{"formula": "RuRh₅Pt₂", "sg": "I4/mmm", "xc": "ML-r2SCAN meta-GGA", "minimum Drude plasma frequency over polarization directions [eV]": 6.46}
{"formula": "KScGa₅Ru₂Rh₄", "sg": "P4/nmm", "xc": "ML-r2SCAN meta-GGA", "minimum Drude plasma frequency over polarization directions [eV]": 1.49}
{"formula": "La₂PdPtP₂", "sg": "P6̄m2", "xc": "ML-r2SCAN meta-GGA", "minimum Drude plasma frequency over polarization directions [eV]": 1.06}
{"formula": "Ca6Ga15SiNi12Rh4", "sg": "Ibam", "xc": "ML-r2SCAN meta-GGA", "minimum Drude plasma frequency over polarization directions [eV]": 2.36}
{"formula": "Ni₅GaNa₂", "sg": "I4/mmm", "xc": "ML-r²SCAN+rVV10", "minimum Drude plasma frequency over polarization directions [eV]": 1.96}
{"formula": "LuLa₂", "sg": "I4/mmm", "xc": "ML-r2SCAN meta-GGA", "minimum Drude plasma frequency over polarization directions [eV]": 2.99}
{"formula": "LaSc2MgPd4", "sg": "R-3m", "xc": "ML-r2SCAN meta-GGA", "minimum Drude plasma frequency over polarization directions [eV]": 3.13}
{"formula": "MoAlSi", "sg": "Pnma", "xc": "ML-r2SCAN meta-GGA", "minimum Drude plasma frequency over polarization directions [eV]": 2.55}